Machine-learning estimates, not calculations

[ML-predicted HSE06] beta-Ga2O3 in C2/m, C_O substitutional defect as a nearest neighbour of one Mo atom in place of a host Ga atom (remark: shallow levels aren't counted): E_C − ε(+3/+2) = 2.42 eV
[ML-HSE06] SiGe, ordered as zinc blende (the real alloy is random), 1NN complex of an interstitial Cr atom with a single Sb atom replacing Si (remark: shallow levels aren't counted): +1/0 thermodynamic level below the CBM = 0.08 eV
[ML-HSE06] diamond cubic Si in Fd-3m, substitutional aluminum next to vanadium at an interstitial site (remark: shallow levels aren't counted): donor ionization energy (+1/0) = 0.26 eV
[ML-HSE06] Hf0.5Zr0.5O2 in hafnia's polar orthorhombic form, with Hf and Zr in alternate (001) planes, Cr interstitial paired with a H_i interstitial (remark: shallow levels aren't counted): -2/-3 level below the conduction band minimum = 0.27 eV
[ML-estimated HSE06] 2H-MoS2 in P63/mmc, complex of Ta occupying one Mo site and substitutional Si on the S site at nearest-neighbour separation (remark: shallow levels aren't counted): transition level below conduction band (-1/-2) = 0.18 eV
[ML-HSE06] HfO2 in Pca21, Ta_Hf substitutional defect with Ti at a site normally held by Hf as its nearest neighbour (remark: shallow levels aren't counted): charge transition level (-3/-4) below the conduction band minimum = 0.57 eV
[surrogate HSE06] wurtzite GaN, Mo_Ga-S_N complex (remark: shallow levels aren't counted): +1/0 thermodynamic level below the CBM = 0.15 eV
[surrogate HSE06] bulk 2H-WS2, substitutional Hf on the W site and Cl occupying one S site on neighbouring sites (remark: shallow levels aren't counted): 0/-1 level below the conduction band minimum = 1.41 eV
[ML-predicted HSE06] wurtzite AlN, Si on N's site next to Ti on Al's site (remark: shallow levels aren't counted): ε(+4/+3) measured down from the conduction band edge = 5.05 eV
[ML-predicted HSE06] 4H-SiC, Ta on the Si sublattice and an interstitial F atom on neighbouring sites (remark: shallow levels aren't counted): transition level below conduction band (+2/0) = 2.5 eV
[ML-estimated HSE06] alpha-quartz SiO2 in P3221, vacancy on the O site paired with a Na atom at an interstitial site (remark: shallow levels aren't counted): distance of the 0/-1 level below the conduction band = 1.23 eV
[surrogate HSE06] antiferrodistortive SrTiO3, vacancy of O next to interstitial Mn (remark: shallow levels aren't counted): ε(+6/+5) measured down from the conduction band edge = 2.42 eV